Q: What does ML-r²SCAN give for amorphous SiO2-SrO (molar ratio 94:6) (remark: a learned potential made the glass)?
A: The estimated band gap (tail states included) is 4.66 eV.

Task: estimate the ML-DD-RSH-CAM result for H at an interstitial site in Lu2MoO6 in P212121, No. 19 (remark: further charges may be stable).
Answer: (0/+) CTL above the VBM 3.78 eV

Task: estimate the ML-r²SCAN result for the (111) facet of C2O6RbSc in C2/c, No. 15.
Answer: surface formation energy 0.44 J/m^2

Task: estimate the ML-r2SCAN+rVV10 result for a bilayer of Cu2As4S3Cl2 (remark: this method failed a lab check).
Answer: work of separation 0.351 J/m^2